Surrogate-model predictions

crystal, method, remark, result
P-6m2 MoC(10-10) on P63/mmc MnTe(0001), estimated r2SCAN+rVV10, this method failed a lab check: work of separation, separation work 1.06 J/m^2
tin(110)/titanium(III) oxide (11-20) interface, estimated r2SCAN+rVV10, -, separation work 0.95 J/m^2
sodium oxide (110)/silica(100) [P4₁2₁2] interface, estimated r2SCAN+rVV10, -, separation work 3.26 J/m^2
C2/m TaAs2(10-1) on Pm-3m ScRh3(100), estimated r2SCAN+rVV10, -, separation work 3.52 J/m^2
YbPd(110)/niobium digermanide (10-11) interface, estimated r2SCAN+rVV10, -, separation work 2.63 J/m^2
Co₂MnAl(100)/hafnium monosilicide (110) interface, estimated r2SCAN+rVV10, -, separation work 3.61 J/m^2
TiTc(110)/Mo₃Ga(110) interface, estimated r2SCAN+rVV10, -, separation work 4.89 J/m^2
niobium phosphide (001)/δ-NbN(100) interface, estimated r2SCAN+rVV10, -, separation work 2.94 J/m^2
bcc tungsten(110)/tantalum ditelluride (20-1) interface, estimated r2SCAN+rVV10, -, separation work 1.61 J/m^2
I4/mmm WSi2(001) on Pm-3m VIr3(110), estimated r2SCAN+rVV10, -, separation work 5.08 J/m^2
nickel(111)/andalusite-structured Al₂SiO₅(001), estimated r2SCAN+rVV10, this method failed a lab check: a work of adhesion's change between two substrates, ideal work of separation (W_sep) 1.08 J/m^2
P-3m1 SrMg2As2(10-11) on P-3m1 SrZn2As2(10-11), estimated r2SCAN+rVV10, -, separation work 1.26 J/m^2
ZrNi₃(0001)/magnesium(0001) interface, estimated r2SCAN+rVV10, -, separation work 2.63 J/m^2
cadmium telluride (100)/barium hydride iodide (001) interface, estimated r2SCAN+rVV10, -, separation work 0.39 J/m^2
nickel(111)/B-terminated aluminium diboride-structured magnesium diboride (0001), estimated r2SCAN+rVV10, "this method has passed no lab check, and failed one on pairs that react", ideal work of separation (W_sep) 5.08 J/m^2
MgAu(110)/lead iodide (0001) interface, estimated r2SCAN+rVV10, this method failed a lab check: work of separation, separation work 0.28 J/m^2
hexagonal niobium nitride (10-10)/scandium monotelluride (10-11) interface, estimated r2SCAN+rVV10, -, separation work 2.14 J/m^2
Pm-3m TmIn3(100) on Fm-3m BaS(100), estimated r2SCAN+rVV10, this method failed a lab check: work of separation, separation work 1.06 J/m^2
CuAl(11-2)/praseodymium oxyiodide (001) interface, estimated r2SCAN+rVV10, this method failed a lab check: work of separation, separation work 0.32 J/m^2
titanium trialuminide (001)/trichromium silicide (110) interface, estimated r2SCAN+rVV10, -, separation work 4.41 J/m^2
P-6m2 WC(10-10) on I23 Bi12SiO20(110), estimated r2SCAN+rVV10, this method failed a lab check: work of separation, separation work 0.61 J/m^2
iron platinum (001)/diyttrium carbide (0001) interface, estimated r2SCAN+rVV10, -, separation work 3.48 J/m^2
Pbcn Rh2O3(100) on Fm-3m CaO(100), estimated r2SCAN+rVV10, -, separation work 1.29 J/m^2
R-3m PdCoO2(01-12) on I4/mmm OsAl2(101), estimated r2SCAN+rVV10, this method failed a lab check: work of separation, separation work 2.65 J/m^2